# Approximate values from a learned model for materials that may not exist (not calculations)

ML-r2SCAN with HSE06 band edges run on MgSiN2 [Pna21, no. 33], oxygen at the nitrogen position (ON), growth conditions giving the lowest defect formation energy (remark: further charges may be stable) finished: formation energy (charge +1, Fermi level at VBM) = -2.01 eV